Within ML-HSE06 with spin–orbit coupling, the AlAsSb (56.25% Sb)/In$_{0.875}$Al$_{0.0625}$Ga$_{0.0625}$As heterojunction on a (110) InP substrate (remark: this method failed a lab check) is found to have a barrier height for holes going from AlAs$_{0.4375}$Sb$_{0.5625}$ to In$_{0.875}$Al$_{0.0625}$Ga$_{0.0625}$As of -0.05 eV.
The (112) face of Cu$_9$Hg$_4$Mg$_3$Ge$_4$Te$_{20}$ (space group I-4) was studied in an ML model of the study of adsorption in HSE06+D4 (starting from r2SCAN's structures), where its energy of adsorption of hydrogen from D4-corrected HSE06 equals -0.37 eV.
Within ML-r2SCAN+U, Sr$_3$CuHfO$_6$ (space group C2/c) is found to have a hole effective mass m$_p$* of 9.5 mₑ.
ScCu$_3$Al$_2$ (space group P6/mmm) was studied in ML-r2SCAN, where its predicted band-gap energy equals 0.00 eV.
Within ML-r2SCAN with HSE06 band edges, a Ga$_{\mathrm{Ge}}$ center in GeS$_2$ (space group I-42d) (remark: further charges may be stable) is found to have an E(+/0) - E$_{VBM}$ of 0.47 eV.
A V$_{\mathrm{Ir}}$ center in Sc$_3$IrO$_6$ (space group R-3) was studied in an ML model of the study of a defect (r2SCAN, against HSE06's band edges, with one trapped carrier's self-interaction removed) (remark: further charges may be stable), where its defect formation energy (DFE) with E$_F$ at the center of the band gap, under defect-favoring growth conditions equals -1.19 eV.
Nb$_2$Ru$_3$Al (space group P4/mmm) was studied in ML-r2SCAN, where its predicted band-gap energy equals 0.00 eV.
Within ML-r2SCAN, MgPd2Ga2 (space group I4/mmm) is found to have a predicted band-gap energy of 0.00 eV.